Compound; Functional; Remark; Result
TiGa3/aluminum nitride (000-1) metal-semiconductor junction; ML-r2SCAN with HSE06 band edges; this method failed a lab check; Schottky barrier height for electrons 2.03 eV
chromium monoboride (010) on top of magnesium antimonate (001); ML-r2SCAN+rVV10; this method failed a lab check; interface separation energy 3.76 J m-2